compound; space group; case; method; remark; result
LaGdO3(100) [Pnma] with a TaNi3(010) [Pmmn] overlayer; -; -; ML-r2SCAN+rVV10; this method failed a lab check; ideal work of separation 2.39 J/m^2
K2SrTiO4; Pmn21, no. 31; -; ML-r2SCAN, quasi-harmonic to first order; -; αV/3 at 300 K (r2SCAN) 12.2 ppm/°C
SnGeTe3; P21/c, no. 14; (10-2) slab, from the bulk band edges; ML-r2SCAN+rVV10; -; IP 4.77 eV
Sc3ZrN4; R-3m, no. 166; -; ML-r2SCAN; -; compression modulus 226 GPa
MgS/In0.1875Al0.8125P on GaAs(110); -; -; ML-HSE06 with spin–orbit coupling; this method failed a lab check; conduction band offset (In0.1875Al0.8125P relative to MgS) -0.42 eV
rutile-structured GeO2(100) covered by Pb(111); -; -; ML-r2SCAN+rVV10; this method failed a lab check; ideal work of separation 0.42 J/m^2
Si-terminated W5Si3(110) covered by Ir(111); -; -; ML-r2SCAN+rVV10; this method failed a lab check; ideal work of separation 4.34 J/m^2
Cu2HgGeB4; I-42m, no. 121; (105) slab; ML-r2SCAN; -; surface energy per unit area 0.99 J/m^2